1. P21/c XeF4(100) on I41/amd TiO2(101): ML-r2SCAN+rVV10 with HSE06 band edges ΔE_v (film relative to the substrate) -0.84 eV
2. Ba2AsF in R-3m, no. 166: ML-r2SCAN (remark: without LO-TO splitting) highest Γ-point phonon frequency 203 cm-1
3. Hf0.51Al0.29Ti0.2O1.855 glass: ML-r2SCAN+rVV10 (remark: a learned potential made the glass) energy of formation ΔE_f -3.51 eV/atom
4. Rb3AcU2S9 in P21, no. 4: ML-HSE06 predicted band gap E_g 1.70 eV
5. ordered SiTe0.25Se1.75 in P2, no. 3: ML-HSE06 high-frequency dielectric constant ε_∞ 5.79
6. iron platinum (100) on top of magnesium cyanamide (01-12): ML-r2SCAN+rVV10 (remark: this method failed a lab check) interfacial work of separation 0.96 J m-2
7. Ni3Ca on amorphous HfSiO4: ML-r2SCAN (remark: a learned potential made the glass) work per unit area to separate the interface without relaxation 1.82 J m-2
8. VAu2 on diamond(001): ML-r2SCAN specific interface energy γ_i 3.93 J m-2
9. BaTiNbAsO8 in P21/m, no. 11: ML-r2SCAN valence-band hole effective mass 5.3 m0
10. TiAl3 on CdSe(10-10): ML-r2SCAN with HSE06 band edges (remark: this method failed a lab check) Schottky barrier to the conduction band -0.26 eV
11. tin monoxide (001) on top of bismuth oxide (10-1): ML-r2SCAN+rVV10 (remark: this method failed a lab check) interfacial work of separation 0.26 J m-2
12. Y3ScRu4 in P4/mmm: ML-r2SCAN Drude plasma frequency 6.35 eV
13. magnesium (0001)–lithium gallate (010) interface: ML-r2SCAN+rVV10 (remark: this method failed a lab check) interfacial work of separation 1.44 J m-2
14. PdSi7O16 in C2, no. 5: ML-r2SCAN formation energy per atom -2.60 eV/atom
15. SrNb2O6 in C2221, O migration by the vacancy mechanism, charge: -2, path: the easiest: ML-HSE06 on a learned potential's paths migration barrier 0.87 eV
16. Sr2NiF6 (1 0 0) surface in Cmce, no. 64, from the bulk band edges: ML-HSE06 ionization potential (IP) 8.98 eV